Estimates only: a machine-learned model predicted what each named method would give, and no value below is a calculation or measurement. Some random noise has been added.

For a layer of Cu(111) on a substrate of molybdite-type MoO3(100) with 1.0e15 S atoms per square centimetre sandwiched between them (remark: this method failed a lab check: a work of adhesion's change between two substrates), the relaxed work of separation (cost per unit area of detaching the film, with the impurity on the more favourable face) expected from estimated r2SCAN+rVV10 is 0.5 J/m2.
Within the estimated r2SCAN+rVV10 approximation, the work of adhesion (energy per area to part the interface into relaxed surfaces, leaving the impurity where the energy is lower) for the AgMg(110)/CoSi2(111) (fluorite structure) stack with 8.2e14 atoms/cm² of Mg between the layers (remark: this method has passed no lab check, and failed one on pairs that react) takes the value 2.2 J/m².
The estimated r2SCAN+rVV10 functional places the relaxed separation work for the K(110)/Ti-ended Ti2AlN(0001) (211 MAX structure) interface after the addition of 1/2 ML of Cr (remark: this method has passed no lab check, and failed one on pairs that react) at about 1.02 J/m².
Applied to Pb(001) in contact with YF3(001) (β-YF3 structure) across an interface containing 1 ML of O (remark: this method failed a lab check: a work of adhesion's change between two substrates), estimated r2SCAN+rVV10 gives the relaxed work of adhesion as 0.86 J/m².
Estimated r2SCAN | an overlayer of TiN(001) on YTaO4(010) (M′-fergusonite structure) with 3.7 atoms/nm² of S at the buried interface (remark: not checked against measurements) | relaxed adhesion energy (work per area to split the interface, minimized over which surface keeps the impurity) | about 0.05 J/m2
